Neural-network predictions for known or invented materials.

[ML-HSE06] ILiO6Pd in P-31c, no. 163, (0001) facet, from the bulk band edges: E_vac − E_VBM = 8.77 eV
[ML-HSE06] AlCuMg2S4 in Pmn21, no. 31, (110) facet, from the bulk band edges: E_vac − E_VBM = 6.14 eV
[ML-r²SCAN] ZnSeO4 in Cmce, (100) surface, from the bulk band edges: E_vac − E_VBM = 8.74 eV
[ML-HSE06] Cu2HoK3S2Se6Zr2 in C2221, no. 20, (041) facet, from the bulk band edges (remark: 4f levels left out): E_vac − E_VBM = 5.12 eV
[ML-r2SCAN+rVV10] AgBaBr4Rb in P21/m, no. 11, (301) facet, from the bulk band edges: E_vac − E_VBM = 6.03 eV
[ML-r²SCAN] FrBeF3 in Pnma, (001) surface, from the bulk band edges: E_vac − E_VBM = 7.83 eV
[ML-HSE06] Y4Ti3O12 in P21/c, (001) surface, from the bulk band edges: E_vac − E_VBM = 7.12 eV
[ML-HSE06] AgBr2Rb in Cmcm, no. 63, (010) facet, from the bulk band edges: E_vac − E_VBM = 5.54 eV
[ML-r2SCAN+rVV10] CaCl2F8 in P4/mcc, no. 124, (210) facet, from the bulk band edges: E_vac − E_VBM = 8.71 eV
[ML-r2SCAN+U] Cr2GeO4 in Fddd, (010) surface, from the bulk band edges: E_vac − E_VBM = 5.90 eV
[ML-r2SCAN+rVV10] Bi2I3Y in P31m, no. 157, (0001) facet, from the bulk band edges: E_vac − E_VBM = 4.83 eV
[ML-r2SCAN+rVV10] BiBr4Se2 in P-1, no. 2, (1-22) facet, from the bulk band edges: E_vac − E_VBM = 6.72 eV
[ML-HSE06] TiSnS3 in Pnma, (121) surface, from the bulk band edges: E_vac − E_VBM = 5.56 eV
[ML-HSE06] silver aluminum diselenide in C222, no. 21, (111) facet, from the bulk band edges: E_vac − E_VBM = 6.29 eV
[ML-r2SCAN+rVV10] Ni2O5S in Cmcm, no. 63, (010) facet, from the bulk band edges: E_vac − E_VBM = 7.24 eV
[ML-r²SCAN] ordered MgSe0.75S0.25 in I-42m, no. 121, (102) facet, from the bulk band edges: E_vac − E_VBM = 6.55 eV